Estimates, from a fitted model

# ML-estimated band gap [eV]; ML-estimated hardness [GPa]; ML-estimated thermal conductivity [W/(m K)]; ML-estimated bulk modulus [GPa]; ML-estimated enthalpy of formation [eV/atom]
Al0.45Cd0.78Sb0.22Te0.55, 1.5, 1.9, 1.34, 41, -0.35
Cd2GdTe5Y, 1.1, 1.8, 0.72, 38, -1.11
B2HfMgO6, 6.6, 10, 9.7, 160, -3.16
Ag3Nd3Si7Te20, 0.8, 2.0, 0.53, 33, -0.53
KAg3Bi2Te5, 0.37, 0.76, 0.340, 33, -0.32
Na2HgGe0.8Si1.2Se6, 2.4, 1.6, 0.57, 24, -0.68
BaTb2Sc2O7, 5.0, 9, 2.06, 150, -3.80
AsRuSe, 1.0, 9, 10.9, 130, -0.49
AgInMg2S4, 2.8, 2.0, 1.84, 57, -1.09
LuAlO2.1S0.9, 4.8, 9, 6.7, 150, -3.26
Be0.7Te0.3, 1.5, 4.9, 14.9, 61, -0.19
CuIrO4Sn, 1.5, 8, 5.5, 170, -1.21
Si0.04Ge0.96, 0.76, 6.8, 15.5, 75, -0.03
Cs0.9Rb0.1SbSe2, 1.7, 0.67, 0.59, 16, -0.76
Al0.56Ga0.8As0.44P0.2, 1.3, 4.3, 4.45, 63, -0.38
Ca0.97Sr0.03GeO2, 3.0, 5.0, 2.93, 66, -2.36